Q: What does ML-r²SCAN+rVV10 with HSE06 band edges give for monolayer WSi2N4 on V(110) (remark: this method failed a lab check)?
A: The barrier height Φ<sub>Bn</sub> is 0.46 eV.